These calculated values have been blurred a little, so none is exact

Calculations on interstitial Sn in charge state +4 in YF3 (orthorhombic) with approximate HSE06 yield a kinetic barrier to long-range diffusion (along [0 1 0]) of 1.12 eV.
With approximate HSE06, we obtain for the first-neighbour pair formed by substitutional S on the O site and O at an interstitial site in monoclinic HfO2 in P21/c (remark: S_O–O_i(+4) has rearranged away from the named sites; S_O–O_i(+2) has rearranged away from the named sites) a ε(+4/+2) − E_V of 1.56 eV.
Calculations on the first-neighbour pair formed by one Sn atom in place of a host Ga atom and substitutional O on the N site in wurtzite GaN with approximate HSE06 yield a ε(+2/0) referenced to the valence band edge of 2.07 eV.
With approximate HSE06, we obtain for the F_O substitutional defect and an empty Al lattice site side by side in α-Al2O3 in R-3c (remark: v_Al can rearrange into a lower defect) a fixed-charge binding energy (q = -1) of 1.28 eV.
With approximate HSE06, we obtain for interstitial nitrogen beside substitutional oxygen on the carbon sublattice in 4H-SiC in P63mc (remark: O_C–N_i(+1) can rearrange into a lower defect; O_C–N_i can rearrange into a lower defect; N_i can rearrange into a lower defect) a binding energy for E_F pinned at the valence band's top of -0.72 eV.
With approximate HSE06, we obtain for Si occupying one Zr site directly beside La occupying one Zr site in monoclinic ZrO2 a ε(0/-1) above the valence band maximum of 1.37 eV.
Calculations on a complex of B on the Si site and a Fe interstitial in diamond cubic Si with approximate HSE06 yield a reaction energy gain for B_Si(-1) + Fe_i(+1) → B_Si–Fe_i(0) of 1 eV.
Calculations on one O atom in an interstitial position and the Zr_Si substitutional defect on neighbouring sites in α-quartz SiO2 in P3221 with approximate HSE06 yield a binding energy, neutral complex from neutral partners of 0.31 eV.